MgZnGe2As4 [I-4] by ML-r²SCAN+rVV10 and r²SCAN -> max. longitudinal piezo coefficient e 0.1 C/m2
NiP2S6 [No. 5] by ML-r²SCAN+rVV10 and r²SCAN -> max. longitudinal piezo coefficient e 0.1 C/m2
BLaO3 [No. 1] by ML-r²SCAN+U and HSE06 -> max. longitudinal piezo coefficient e 0.7 C/m2
ScGa2As3 [No. 119] by ML-r²SCAN+rVV10 and r²SCAN -> max. longitudinal piezo coefficient e 0.1 C/m2
Zn4HgSe5 [No. 160] by ML-r²SCAN+rVV10 and r²SCAN -> max. longitudinal piezo coefficient e 0.2 C/m2
YIrSbO6 [P312] by ML-PBEsol+U -> max. longitudinal piezo coefficient e 0.2 C/m2
Cs3LiMg4Sb4 [I-42m] by ML-r²SCAN -> max. longitudinal piezo coefficient e 0.0 C/m2
NdCsSiS4 [No. 19] by ML-r²SCAN+rVV10 and r²SCAN -> max. longitudinal piezo coefficient e 0.0 C/m2
Tb6Sr2O11 [No. 1] by ML-r²SCAN -> max. longitudinal piezo coefficient e 0.2 C/m2
AlTa3P6O24 [No. 146] by ML-r²SCAN -> max. longitudinal piezo coefficient e 0.1 C/m2
Sn7Mg2Ca2RbAs11 [No. 82] by ML-r²SCAN+rVV10 and r²SCAN -> max. longitudinal piezo coefficient e 0.2 C/m2
PtNiBaO6 [No. 149] by ML-r²SCAN+U and HSE06 -> max. longitudinal piezo coefficient e 0.2 C/m2
CaNaIO6 [No. 149] by ML-r²SCAN -> max. longitudinal piezo coefficient e 0.2 C/m2
LuGa3P4 [No. 215] by ML-r²SCAN -> max. longitudinal piezo coefficient e 0.2 C/m2
ErFe3Sc4O12 [No. 155] by ML-r²SCAN+U and HSE06 -> max. longitudinal piezo coefficient e 0.5 C/m2
IrAlS [No. 31] by ML-r²SCAN -> max. longitudinal piezo coefficient e 0.4 C/m2